Estimates, from a fitted model

For each compound: ML-estimated highest optical phonon frequency [cm⁻¹]; ML-estimated volume modulus [GPa]; ML-estimated thermal conductivity [W/(m K)]; ML-estimated formation enthalpy [eV/atom]
ZnTe₂I = 195 21 1.17 -0.36
Sc0.006Ti0.994SiO4 = 1054 170 5.8 -3.2
calcium europium boride (Ca₀.₉₁Eu₀.₀₉B₆) = 1310 160 22.6 -0.46
cobalt nitride (Co₂₃N₆) = 604 190 14.8 0.05
CaRuF6 = 636 12 1.70 -2.8
vanadium iron chromium oxide (VFeCrO₇) = 1010 60 2.67 -1.9
Sb₀.₅₉Hf₀.₄₁N₀.₅O₁.₅ = 993 54 2.44 -1.9
BaGaGeF = 284 55 2.17 -1.8
titanium sodium oxide (TiNa₂O₃) = 766 65 2.85 -2.7
Mn₃Si₀.₈Sn₁.₂Te₆ = 345 29 0.98 -0.38
lithium rhenium fluoride (Li₂ReF₆) = 671 51 2.06 -2.7
TiSiRh₂ = 324 220 7.8 -1.0
Al₀.₁₂Ga₀.₃₈In₀.₅P₀.₉As₀.₁ = 420 76 6.3 -0.45
As3Cs2 (space group Fmmm) = 274 14 0.79 -0.52
Rb₂ZnCu₂Se₂O₂ = 535 36 1.22 -1.1
Cs2PtB2 = 1182 27 3.75 -0.17
Cs2NaMnTa6N6 = 710 130 4.84 -0.9
Li2PdI6 = 274 16 1.27 -0.68
Ti₃C₆Zr₄ = 662 210 31.4 -1.0
Cs₂₂Cr₆P₃O₁₈ = 785 22 0.73 -1.7
Cu₀.₈₅Zn₀.₁₅H₄Pb₂Cl₂O₄ = 2981 33 1.34 -1.1
calcium lead sulfide (CaPbS₂) = 259 55 1.75 -1.5
beryllium magnesium oxide (Be₀.₄Mg₀.₆O) (space group Fm-3m, #225) = 753 170 21.9 -3.1
CO₃Sb (space group Pnma, #62) = 1451 28 2.09 -1.4
Sr₂SmNb₀.₉₈Sb₀.₀₂O₆ = 766 140 1.97 -3.4
InCdO3 = 600 150 9.3 -1.6
VAg(PO₃)₂ = 1173 70 2.69 -2.2
Na₃Zn₆Si₂I₃O₂₂ = 969 76 1.44 -1.7
cesium rhenium chloride (CsReCl₆) = 381 12 0.99 -1.2
TlV5Te8 = 266 49 1.14 -0.50
strontium barium nitride (Sr₀.₉Ba₀.₁N₂) (space group Pa-3, #205) = 1595 68 2.59 -0.55
indium gallium nitride (In₀.₂₁Ga₀.₇₉N) = 712 180 31.7 -0.57